Estimates, from a fitted model

For each compound: ML-estimated fundamental gap [electron-volts]; ML-estimated average atomic volume [Å³]; ML-estimated room-temperature thermal conductivity [W m⁻¹ K⁻¹]; ML-estimated Debye characteristic temperature [K]; ML-estimated Young's modulus E [GPa]
beryllium copper phosphide BeCuP2, 1.08 14.6 16.5 473 140
GaAgS0.6O1.4, 2.37 15.5 1.10 269 67
ordered TlIn0.5Al0.5Te2, 1.05 32 0.428 142 34
I41/amd Zr0.0469Ti0.892P0.089O1.972, 3.22 11.3 3.77 589 170
MnGe2S4, 1.85 21 2.50 252 50
Cs2TiAg2S2.8Se1.2, 2.27 28 0.58 183 37
orthorhombic cesium lanthanum zinc selenide CsLaZnSe3 (Cmcm), 2.81 32 0.83 166 34
copper gallium indium selenide CuGa0.92In0.08Se2, 1.61 22 4.10 259 76
SrLi2GeSe4, 2.54 24 1.54 237 45
PF2.82I0.18, 6.32 18.4 1.24 163 11
Cd0.75In2.07Al0.03Ag0.2Te4, 0.95 34 0.85 160 36
calcium strontium zinc phosphide Ca0.03Sr0.97Zn2P2, 1.64 21 4.89 369 110
I41/amd Lu0.28Tb0.72VO4, 3.56 13.4 6.9 412 140
TiO1.96S0.04, 3.04 10.9 5.8 711 240
Zn2.99Ag0.01Sb2, 0.56 24 2.00 208 50
NaEr2Sb3O11, 4.26 12.2 2.55 475 200